Estimates, from a fitted model

ML-estimated point of fusion [K]
Cs₉SbTe₆ is 941
F₁₂Sc₂Sr₃ is 1263
Ge₂Lu is 1446
LaIn is 1456
Ag₀.₉₂Ge₀.₀₈ is 1008
Ba₂CaF₆ is 1523
Sc5In3 is 1679
Mg₀.₉₄Ga₀.₀₆ is 801
Cl₉SbZr is 431
Br₆Cs₃Sc is 981
AgLu is 1538
Br₄Te is 451
S₇SnV₂ is 995
Cl₂O₅Sr₂ is 881
Fe₃La is 1385
Ho₂₆Pb₉Ru₈ is 1475